Estimated by a model fitted to DFT

{"formula": "tetragonal TaP(001) deposited on orthorhombic ZrGe₂(010)", "xc": "ML-r2SCAN+rVV10", "ideal work of separation (W_sep) [J/m^2]": 4.38}
{"formula": "Pm-3m NbRh3(110) on F-43m ZnS(110)", "xc": "ML-r2SCAN+rVV10", "remark": "this method failed a lab check: work of separation", "ideal work of separation (W_sep) [J/m^2]": 2.61}
{"formula": "tetragonal WSi₂(001) deposited on cubic Ir(100)", "xc": "ML-r2SCAN+rVV10", "ideal work of separation (W_sep) [J/m^2]": 5.47}
{"formula": "α-Ge₃N₄(101̄0) deposited on orthorhombic ScAlN₂(010) [wurtzite (10-10)]", "xc": "ML-r2SCAN+rVV10", "ideal work of separation (W_sep) [J/m^2]": 2.92}
{"formula": "cubic TiC(100) deposited on cubic MgPd(100)", "xc": "ML-r2SCAN+rVV10", "ideal work of separation (W_sep) [J/m^2]": 3.25}
{"formula": "cubic TmAu(110) deposited on rhombohedral Ba₂BiSbO₆(112̄0)", "xc": "ML-r2SCAN+rVV10", "remark": "this method failed a lab check: work of separation", "ideal work of separation (W_sep) [J/m^2]": 2.49}
{"formula": "cubic LaRu₂(111) deposited on orthorhombic SrCaGe(001)", "xc": "ML-r2SCAN+rVV10", "remark": "this method failed a lab check: work of separation", "ideal work of separation (W_sep) [J/m^2]": 1.71}
{"formula": "cubic ScPt(110) deposited on rhombohedral Ti₅Al₂C₃(0001)", "xc": "ML-r2SCAN+rVV10", "ideal work of separation (W_sep) [J/m^2]": 3.44}
{"formula": "cubic LuPd(100) deposited on cubic Ge(111)", "xc": "ML-r2SCAN+rVV10", "remark": "this method failed a lab check: work of separation", "ideal work of separation (W_sep) [J/m^2]": 2.91}
{"formula": "L10 MnPt(001) deposited on orthorhombic Y₃Ge₅(001)", "xc": "ML-r2SCAN+rVV10", "ideal work of separation (W_sep) [J/m^2]": 3.36}
{"formula": "tetragonal BaSe₃(100) deposited on β-TeO₃(0001)", "xc": "ML-r2SCAN+rVV10", "ideal work of separation (W_sep) [J/m^2]": 1.83}
{"formula": "cubic FeNi₃(100) deposited on tetragonal SrO₂(001)", "xc": "ML-r2SCAN+rVV10", "remark": "this method failed a lab check: work of separation", "ideal work of separation (W_sep) [J/m^2]": 4.04}
{"formula": "cubic CdS(110) deposited on orthorhombic ScAlN₂(010) [wurtzite (10-10)]", "xc": "ML-r2SCAN+rVV10", "ideal work of separation (W_sep) [J/m^2]": 1.46}
{"formula": "Cmc21 MoP2(111) on I4/mmm Bi2O2Se(101)", "xc": "ML-r2SCAN+rVV10", "remark": "this method failed a lab check: work of separation", "ideal work of separation (W_sep) [J/m^2]": 0.79}
{"formula": "bcc Li(110) deposited on orthorhombic RuGa₂(111)", "xc": "ML-r2SCAN+rVV10", "remark": "this method failed a lab check: work of separation", "ideal work of separation (W_sep) [J/m^2]": 2.12}
{"formula": "scheelite-type SrZnF₄(101) deposited on scheelite CaWO₄(101)", "xc": "ML-r2SCAN+rVV10", "ideal work of separation (W_sep) [J/m^2]": 1.57}
{"formula": "cubic Pd₁₆S₇(110) deposited on fcc Co(100)", "xc": "ML-r2SCAN+rVV10", "ideal work of separation (W_sep) [J/m^2]": 3.25}
{"formula": "Al₃Sc(111) in contact with BaO-terminated BaSnO₃(001)", "xc": "ML-r2SCAN+rVV10", "remark": "this method failed a lab check: a work of adhesion's change between two substrates", "separation work [J/m^2]": 0.92}
{"formula": "β′-NbRu(111) deposited on cubic Pd₁₃Te₃(111)", "xc": "ML-r2SCAN+rVV10", "ideal work of separation (W_sep) [J/m^2]": 4.71}
{"formula": "hexagonal Sr(0001) deposited on hexagonal NiAs(101̄0)", "xc": "ML-r2SCAN+rVV10", "ideal work of separation (W_sep) [J/m^2]": 2.26}
{"formula": "orthorhombic RuB₂(110) deposited on hexagonal Mg(101̄1)", "xc": "ML-r2SCAN+rVV10", "ideal work of separation (W_sep) [J/m^2]": 2.61}
{"formula": "rhombohedral MoB₂(011̄2) deposited on rhombohedral CuAlO₂(011̄2)", "xc": "ML-r2SCAN+rVV10", "remark": "this method failed a lab check: work of separation", "ideal work of separation (W_sep) [J/m^2]": 1.36}
{"formula": "β-Mo₂N(101) deposited on ε-GaSe(0001)", "xc": "ML-r2SCAN+rVV10", "remark": "this method failed a lab check: work of separation", "ideal work of separation (W_sep) [J/m^2]": 1.34}
{"formula": "cubic SrF₂(110) deposited on cubic CsF(100)", "xc": "ML-r2SCAN+rVV10", "ideal work of separation (W_sep) [J/m^2]": 0.4}